Estimated by a model fitted to DFT

## HfZrO4 [Pc], 1NN complex of substitutional Si on the Hf site with the S-on-O substitution, an ordered alloy
ML-predicted HSE06 results
fixed-charge binding energy (q = +4): 2.93 eV